Estimates for ideal, clean interfaces

crystal	functional	remark	ideal work of separation [J m⁻²]
Se (10-10) with a Ta2C (10-10) overlayer	ML-predicted r2SCAN+rVV10	this method failed a lab check: work of separation	5.05
CuSe2 (101) with a Ni (111) overlayer	ML-predicted r2SCAN+rVV10	-	2.37
P4/mbm Nb3Si2(100) on P4132 Mo3Al2C(100)	ML-predicted r2SCAN+rVV10	-	5.51
Pnma LaScO3(100) on P-43m Cu3NbS4(110)	ML-predicted r2SCAN+rVV10	-	0.98
Hf2Si (001) with a Hf (0001) overlayer	ML-predicted r2SCAN+rVV10	-	3.73
BP (100) with a tetragonal GeO2 (100) overlayer	ML-predicted r2SCAN+rVV10	-	2.79
Zn (0001) with a CoB (001) overlayer	ML-predicted r2SCAN+rVV10	-	2.82
GeS (100) with a ZrSi2 (010) overlayer	ML-predicted r2SCAN+rVV10	this method failed a lab check: work of separation	1.95